Machine-learning estimates, not calculations

* CaF2 (Fm-3m), Sb migration by the interstitial mechanism, fluorite-type, charge +5: ML-HSE06 diffusion barrier 2.92 eV
* germanium, Se_Ge-F_i complex: ML-predicted HSE06 binding energy (positive if they attract) (Se_Ge(+2) + F_i(-1) → Se_Ge–F_i(+1)) 0.86 eV
* alpha-quartz SiO2 (P3221), Cu_Si substitutional defect in the first coordination shell of a single Sb atom replacing Si: ML-HSE06 binding energy (positive if they attract) (Fermi level at the conduction band's bottom) -1.06 eV
* wurtzite AlN, substitutional Mn on the Al sublattice next to a missing N atom: ML-predicted HSE06 binding energy with the Fermi level at the valence band's top -1.17 eV